Estimates from a network trained on simulations for possibly hypothetical materials

Compound; Space group; Case; Method; Remark; Result
Ca2Cu3Ge; #194; -; ML-r2SCAN; -; ΔHf -0.28 eV atom⁻¹
Sm2Te5; #63; -; ML-r2SCAN; -; plasma energy ħω_p (r2SCAN) 5.64 eV
LiEr2AgO4; #10; (001) surface; ML-r²SCAN+rVV10; 4f levels left out; E_vac − E_VBM 4.32 eV
GaSb/Al0.3125Ga0.6875Sb heterostructure (substrate: In0.375Al0.625Sb(001)); -; -; ML-HSE06 with spin–orbit coupling; this method failed a lab check; valence band offset Ev(GaSb) − Ev(Al0.3125Ga0.6875Sb) 0.16 eV
amorphous Ti55N38Al7 oxide; -; -; ML-r²SCAN+rVV10; a learned potential made the glass; formation energy -2.58 eV atom⁻¹
Ca4NiO5; #87; (110) surface; ML-r2SCAN; -; surface energy γ 0.88 J/m^2
bilayer of AgPH2O2; -; -; ML-r²SCAN+rVV10; this method failed a lab check; separation work 0.233 J/m^2
PdBiSbAs; #123; -; ML-r2SCAN; -; predicted band gap 0.00 eV
KZn2Po2; #14; -; ML-r2SCAN; -; average lattice thermal conductivity κL at room temperature without isotope scattering (Boltzmann transport equation, r2SCAN) 0.50 W/m·K
NbNi12IrO15; P-1; -; ML-r²SCAN+D4; -; static relative permittivity 14.7
yttrium aluminium borate; #155; Zr_Y center; ML-HSE06; further charges may be stable; (0/-1) defect level above the top of the valence band 6.52 eV
CuS3Ta; Pmna; -; ML-r2SCAN; -; me* 1.08 mₑ
Er2PtTi3; R-3m; -; ML-r2SCAN; -; ΔHf -0.43 eV atom⁻¹
Na3ErCl6; #14; -; ML-HSE06; 4f levels left out; predicted band gap 6.85 eV
NbAs2(10-1)/Ba2SnO4(001); -; -; ML-r²SCAN+rVV10 with HSE06 band edges; this method failed a lab check; n-type Schottky barrier height 2.50 eV
Mg7Be7ZnHgTe16; #2; Sn_Te center; ML-HSE06; further charges may be stable; (0/-1) defect level above the top of the valence band 1.40 eV
AlSi5B23; #8; -; ML-r²SCAN+rVV10, quasi-harmonic to first order; -; mean linear thermal expansion coefficient at room temperature from r2SCAN 3.2 ppm/°C
Pd3Cu; #166; -; ML-r2SCAN; -; shear modulus 57 GPa
amorphous Sc47Al35Ta18 oxynitride with 29% N; -; -; ML-r2SCAN; a learned potential made the glass; predicted band gap Eg including band-tail states 2.98 eV
β-Co(111)/CuAlTe2(110); -; -; ML-r²SCAN+rVV10 with HSE06 band edges; this method failed a lab check; n-type Schottky barrier height 1.13 eV
a-AlScSiOx (Al:Sc:Si = 63:31:6); -; -; ML-r2SCAN; a learned potential made the glass; formation energy -3.28 eV atom⁻¹
Sc11Ge10; I4/mmm; -; ML-r2SCAN; -; shear modulus 55 GPa
NaMn(SO4)2; #12; -; ML-r2SCAN; -; me* 9.8 mₑ
Hf5Ge3 on c-BN(001); -; -; ML-r²SCAN with HSE06 band edges; this method failed a lab check; n-type Schottky barrier height 3.14 eV